Machine-learning estimates, not calculations

estimated HSE06 predicts that Cl on C's site next to N on C's site in 4H-SiC (P63mc) has a binding energy (positive if they attract) (between neutral defects) of 1.12 eV.